ZrNiTeO<sub>6</sub> (P-31c); ML-r2SCAN+U; electron density of states mass 0.7 m_e
C<sub>7</sub>H<sub>3</sub>LiN<sub>2</sub>O<sub>6</sub> (P2<sub>1</sub>/c); ML-r2SCAN+rVV10; electron density of states mass 8 m_e
C<sub>33</sub>H<sub>20</sub> (I-4); ML-r2SCAN+rVV10; electron density of states mass 6 m_e
V<sub>2</sub>PuRb<sub>3</sub>O<sub>8</sub> (P-3m1); ML-r2SCAN; electron density of states mass 7 m_e
CrAgNa<sub>4</sub>Cl<sub>8</sub> (Cmmm); ML-r2SCAN+U+rVV10; electron density of states mass 8 m_e
TaZnO<sub>3</sub> (P-1); ML-r2SCAN; electron density of states mass 1.2 m_e
Cs<sub>2</sub>SrTe<sub>2</sub>O<sub>6</sub> (R-3m); ML-r2SCAN; electron density of states mass 6 m_e
Hg<sub>2</sub>HI<sub>2</sub>Cl (I422); ML-r2SCAN+rVV10; electron density of states mass 0.4 m_e
NiV<sub>3</sub>P<sub>4</sub>O<sub>16</sub> (Pm); ML-r2SCAN+U; electron density of states mass 6 m_e
RuCSe (Fdd2); ML-r2SCAN; electron density of states mass 2.0 m_e
Sc3Nb4GaF16 (C2/c); ML-r2SCAN+U; electron density of states mass 14 m_e
MgK<sub>2</sub>O<sub>2</sub> (P6<sub>3</sub>/mmc); ML-r2SCAN+rVV10; electron density of states mass 0.4 m_e
NaIrRuH6 (P3m1); ML-r2SCAN; electron density of states mass 2.0 m_e
TlAc<sub>2</sub>GeF<sub>13</sub> (P3<sub>1</sub>21); ML-r2SCAN; electron density of states mass 0.9 m_e
Fe<sub>4</sub>Cs<sub>14</sub>O<sub>13</sub> (P2<sub>1</sub>/c); ML-r2SCAN+U; electron density of states mass 0.6 m_e
Cu2CdGeSe3S (Cm); ML-r2SCAN; electron density of states mass 0.08 m_e